Machine-learning estimates, not calculations

Calculations on Pm-3m Sr3SnO(100) on R-3 MgTiO3(10-14) with ML-estimated r²SCAN+rVV10 (remark: this method failed a lab check: work of separation) yield a work of separation of 1.16 J/m2.

With ML-estimated r²SCAN+rVV10, we obtain for Pbcn W2C(010) on Fm-3m K2Te(110) (remark: this method failed a lab check: work of separation) a work of separation of 1.31 J/m2.